All values below are estimates from a machine-learned model of what the named method would give, not calculations or measurements. Some random noise has been added.

The table lists the surrogate r2SCAN bulk-to-interface transfer energy (dopant energy at the best interface site minus that in the semiconductor) for a single Nb interstitial located at the Ge(110)/Ir2Si boundary (remark: an idealized interface) as about -3.4 eV.
For an interstitial Ti atom at the interface of Ca2N (relaxed from COD 2200084) on Si(111) (remark: an idealized interface), the surrogate r2SCAN segregation energy (energy change on moving the dopant from inside the semiconductor to its most stable interface site) is -0.77 eV.
For interstitial C placed at the Y3Si5-on-SiGe(110) interface (remark: an idealized interface), surrogate r2SCAN gives the segregation energy (negative when the best interface site is more stable than a site inside the semiconductor) as -1.98 eV.
This section concerns S at a site normally held by Ge sitting between the Y film and the Ge(111) surface (remark: an idealized interface), whose dopant segregation energy (positive if the dopant prefers the semiconductor interior to every interface site) in surrogate r2SCAN is -4.6 eV.
